A vacant Ni site in F6NiPd in R-3, rhombohedral was studied in ML-hybrid DFT (HSE06) (remark: further charges may be stable), where its (0/−) charge transition level above the VBM equals 1.3 eV.
A C substitutional on P in GaP in F-43m, cubic was studied in ML-hybrid DFT (HSE06) (remark: further charges may be stable), where its (0/−) charge transition level above the VBM equals 0.0 eV.
A Li substitutional on Zn in AsPSnZn in I212121, orthorhombic was studied in ML-hybrid DFT (HSE06) (remark: further charges may be stable), where its (0/−) charge transition level above the VBM equals 0.0 eV.
Within ML-r2SCAN with HSE06 band edges, Al on Si's site in BaSiF6 in R-3m (remark: further charges may be stable) is found to have a (0/−) charge transition level above the VBM of 2.6 eV.
Within ML-r2SCAN with HSE06 band edges, a Te-on-Zn antisite in ordered ZnTe0.125Se0.875 in P-4m2, tetragonal (remark: further charges may be stable) is found to have a (0/−) charge transition level above the VBM of 1.7 eV.
A Cl substitutional on O in Mg3O6Te in R-3, rhombohedral was studied in ML-r2SCAN with HSE06 band edges (remark: further charges may be stable), where its (0/−) charge transition level above the VBM equals 4.3 eV.
Within ML-DD-RSH-CAM, a C substitutional on O in La6O10 in P-1, triclinic (remark: further charges may be stable) is found to have a (0/−) charge transition level above the VBM of 4.3 eV.
A vacant Se site in Pr2Se2Te in Pnma, orthorhombic was studied in ML-r2SCAN+rVV10 with HSE06 band edges (remark: further charges may be stable; 4f levels left out), where its (0/−) charge transition level above the VBM equals 1.1 eV.
An As substitutional on S in BS2 in P21/c, monoclinic was studied in ML-r2SCAN+rVV10 with HSE06 band edges (remark: further charges may be stable), where its (0/−) charge transition level above the VBM equals 2.2 eV.
Mg on Ga's site in Y7GaO12 in C2/c was studied in ML-hybrid DFT (HSE06) (remark: further charges may be stable), where its (0/−) charge transition level above the VBM equals 0.7 eV.
Within ML-DD-RSH-CAM, a Mg substitutional on Al in AlN in P63mc, hexagonal (remark: further charges may be stable) is found to have a (0/−) charge transition level above the VBM of 1.4 eV.
Pd on Al's site in CaAlO(BO3) in Ccc2 was studied in ML-r2SCAN with HSE06 band edges (remark: further charges may be stable), where its (0/−) charge transition level above the VBM equals 3.4 eV.
Br on Se's site in Sr2In4Se13 in P21/c was studied in ML-DD-RSH-CAM (remark: further charges may be stable), where its (0/−) charge transition level above the VBM equals 1.1 eV.
An In substitutional on Cd in wurtzite-stannite CdCu2Se4Si was studied in ML-DD-RSH-CAM (remark: further charges may be stable), where its (0/−) charge transition level above the VBM equals 1.9 eV.
Within ML-hybrid DFT (HSE06), a Be substitutional on B in BCa3N3 in P4/mmm, tetragonal (remark: further charges may be stable) is found to have a (0/−) charge transition level above the VBM of 0.0 eV.
N on Se's site in TeSe5 in C2 was studied in ML-hybrid DFT (HSE06) (remark: further charges may be stable), where its (0/−) charge transition level above the VBM equals 0.5 eV.
Within ML-r2SCAN with HSE06 band edges, Cu vacancy in CuNbCl4 in P-42c (remark: further charges may be stable) is found to have a (0/−) charge transition level above the VBM of 0.5 eV.
Within ML-DD-RSH-CAM, an Ac-on-Cs antisite in AcBi2Cs3Se6 in C2/m, monoclinic (remark: further charges may be stable) is found to have a (0/−) charge transition level above the VBM of 2.6 eV.
A Mg substitutional on Ga in ordered GaSb0.25As0.75 in P-43m, cubic was studied in ML-r2SCAN+rVV10 with HSE06 band edges (remark: further charges may be stable), where its (0/−) charge transition level above the VBM equals 0.0 eV.
Within ML-hybrid DFT (HSE06), F on O's site in P8H11C8BrO2 in P-1 (remark: further charges may be stable) is found to have a (0/−) charge transition level above the VBM of 3.1 eV.
A N substitutional on O in CuO3V in R-3, rhombohedral was studied in ML-r2SCAN with HSE06 band edges (remark: further charges may be stable), where its (0/−) charge transition level above the VBM equals 0.3 eV.
An Au substitutional on Sn in F2OSn in Pca21, orthorhombic was studied in ML-r2SCAN+rVV10 with HSE06 band edges (remark: further charges may be stable), where its (0/−) charge transition level above the VBM equals 2.7 eV.
Within ML-hybrid DFT (HSE06), a Te-on-Li antisite in Cu5LiTa2Te8 in P-4m2, tetragonal (remark: further charges may be stable) is found to have a (0/−) charge transition level above the VBM of 1.2 eV.
A Fe substitutional on Sm in Be3Mg2N6Sm2Sr in P21, monoclinic was studied in ML-r2SCAN with HSE06 band edges (remark: further charges may be stable; 4f levels left out), where its (0/−) charge transition level above the VBM equals 1.8 eV.